Estimated by a model fitted to DFT

4H-silicon carbide, La$_\text{C}$–Li$_\text{i}$ center / ML-HSE (remark: shallow levels aren't counted) / ε(+2/+3) − E$_v$ 0.35 eV